# Predictions of a model fitted to DFT for possibly hypothetical materials

At the ML-r2SCAN meta-GGA level, ZrAuZnGa (space group F-43m, cubic) shows an unscreened plasma frequency of 4.81 eV.

At the ML-r2SCAN meta-GGA level, Cr2TiC(001) (space group Immm, orthorhombic) shows an E_vac − E_F of 3.61 eV.

At the ML-r2SCAN+rVV10 with HSE06 band edges level, an orthorhombic ThS2 (100)/hexagonal WSe2 (0001) junction shows a ΔE_v (film relative to the substrate) of -1.64 eV.

According to ML-HSE06 hybrid DFT, Ni on Ga's site in Ga2Se3 (space group P61) (remark: further charges may be stable) has a transition level ε(0/-) measured from the VBM of 0.32 eV.